Estimates for ideal, clean interfaces

## orthorhombic Zr$_{3}$AlN(001) on a hexagonal K$_{3}$P(10$\bar{1}$0) substrate
ML-r2SCAN+rVV10 results
remark: this method failed a lab check: work of separation
work per unit area to separate the interface into two free surfaces: 1.2 J/m^2

## Pbcn Mo2C(101) on Pbcn MgTe2O5(010)
ML-r2SCAN+rVV10 results
remark: this method failed a lab check: work of separation
work per unit area to separate the interface into two free surfaces: 2.22 J/m^2

## cubic LuMg(100) on an orthorhombic Ta$_{3}$S$_{2}$(010) substrate
ML-r2SCAN+rVV10 results
work per unit area to separate the interface into two free surfaces: 2.21 J/m^2

## cubic FeNi$_{3}$(100) on a TiSi$_{2}$(001) (Cmcm) substrate
ML-r2SCAN+rVV10 results
work per unit area to separate the interface into two free surfaces: 4.51 J/m^2

## I-42d CuPN2(101) on F-43m CdSe(110)
ML-r2SCAN+rVV10 results
work per unit area to separate the interface into two free surfaces: 1.07 J/m^2

## trigonal TiSe$_{2}$(0001) on a trigonal Sc$_{2}$C(10$\bar{1}$0) substrate
ML-r2SCAN+rVV10 results
work per unit area to separate the interface into two free surfaces: 1.93 J/m^2

## hexagonal Hf(10$\bar{1}$1) on a monoclinic Ba$_{2}$Bi$_{2}$O$_{5}$(10$\bar{1}$) substrate
ML-r2SCAN+rVV10 results
remark: this method failed a lab check: work of separation
work per unit area to separate the interface into two free surfaces: 2.88 J/m^2

## Fm-3m KCl(100) on I-4 BPO4(100)
ML-r2SCAN+rVV10 results
work per unit area to separate the interface into two free surfaces: 0.19 J/m^2